ML-r2SCAN+rVV10 with HSE06 band edges predicts that a NiSi₂(110) contact to single-layer SnO (remark: this method failed a lab check) has an electron barrier of 1.51 eV.
ML-DFT (r2SCAN) gives a (0001)-oriented hexagonal RhAlO₃ surface (P6₃/mmc) an ionization potential of 5.71 eV.
ML-DFT (r2SCAN) predicts that the (110) surface of MnGe (P213) has a surface energy of 0.94 J/m2.
ML-DFT (r2SCAN) gives monoclinic CuNi₃Ti₄ (P2) an estimated band gap of 0.00 eV.
ML-r2SCAN+rVV10 gives the interface between Sb(0001) and Co2Si-structured Ni₂Si(210) (remark: this method failed a lab check) a work of separation of 1.30 J/m².
ML-r2SCAN+rVV10 gives TaTe (Imm2) a shear modulus of 29.8 GPa.
ML-r2SCAN+rVV10 gives a-Ag₁₇Te₇₅Se₈ (remark: a learned potential made the glass) a formation energy of 0.08 eV/atom.
ML-DFT (r2SCAN) gives orthorhombic SnCo₂La₆ (Immm) a bulk modulus of 39.1 GPa.
ML-r2SCAN+rVV10 predicts that a-Al₀.₈₂Si₀.₁₈O₀.₉₁₄N₀.₄₅ (remark: a learned potential made the glass) has a Young's modulus of 181 GPa.
ML-r2SCAN+rVV10 predicts that Rb2PbCd2Se4 (C2/m) has an electron effective mass of 0.40 m_e.
ML-r2SCAN+rVV10 gives an I4/mcm W₂B(001)/P4̄m2 CdZnTe₂(001) [zincblende (100)] stack (remark: this method failed a lab check) a work of separation of 2.09 J/m².
an ML model of a dielectric-dependent hybrid with spin–orbit coupling predicts that β-AlGaO₃/β-Al₁.₅Ga₀.₅O₃ grown on β-In₀.₂₅Ga₁.₇₅O₃(2̄01) (remark: this method failed a lab check) has a hole barrier from the first layer into the second of 0.18 eV.
ML-DFT (r2SCAN) gives amorphous 96.9GeO₂–3.1Y₂O₃ (mol%) (remark: a learned potential made the glass) an estimated gap with tail states of 3.70 eV.
ML-r2SCAN+rVV10 gives triclinic C₁₆H₁₆O₄S (P1̄) (300 K) an isotopically pure lattice thermal conductivity of 1.50 W/(m K).
ML-DFT (r2SCAN) gives tetragonal SnTiO₄ (I4₁md) a bulk modulus of 218 GPa.
ML-DFT (r2SCAN) gives a (112̄0)-oriented trigonal Be₈K₆O₁₁ surface (P312) a surface energy of 0.73 J/m2.